Estimated by a model fitted to DFT

Task: estimate the surrogate HSE06 result for the Sc_Hf-Ta_Hf complex in monoclinic HfO2.
Answer: association energy for Sc_Hf(-1) + Ta_Hf(+1) → Sc_Hf–Ta_Hf(0) 0.29 eV